Estimated by a model fitted to DFT

Q: What does ML-predicted HSE06 give for Ta on Zr's site next to Ta on Zr's site in monoclinic ZrO2 (remark: shallow levels aren't counted)?
A: The energy of the 0/-1 transition below the conduction band bottom is 0.02 eV.

Task: estimate the ML-predicted HSE06 result for the Cu_Si-F_i complex in quartz (SiO2) in P3221 (remark: shallow levels aren't counted).
Answer: transition level above valence band (0/-1) 1.87 eV

Task: estimate the estimated HSE06 result for Cl occupying one C site as a nearest neighbour of the Pt-on-C substitution in 4H-SiC (remark: shallow levels aren't counted).
Answer: transition level for +2/+1 relative to the VBM 1.66 eV

Q: What does ML-predicted HSE06 give for one Sn atom in place of a host Hf atom and one F atom in an interstitial position on neighbouring sites in HfO2 in Pca21?
A: The binding energy (attraction positive) for Sn_Hf(0) + F_i(+1) → Sn_Hf–F_i(+1) is 0.13 eV.

Q: What does ML-HSE06 give for I_O + V_O complex carrying total charge -1 in Al2O3 in R-3c (corundum)?
A: The migration energy is 5.38 eV.

Task: estimate the ML-HSE06 result for substitutional B on the Hf sublattice paired with C replacing an O atom in Hf0.5Zr0.5O2 in hafnia's polar orthorhombic form, with Hf and Zr in alternate (001) planes.
Answer: binding energy, neutral complex from neutral partners 4.43 eV

Q: What does ML-estimated HSE06 give for P substituting for N immediately neighbouring the Y_Ga substitutional defect in wurtzite GaN?
A: The E_B (neutral) is -0.44 eV.

Q: What does ML-estimated HSE06 give for a complex of the Si vacancy and the Co interstitial at nearest-neighbour separation in silicon?
A: The fixed-charge binding energy for v_Si(-1) + Co_i(+1) → v_Si–Co_i(0) is 1.73 eV.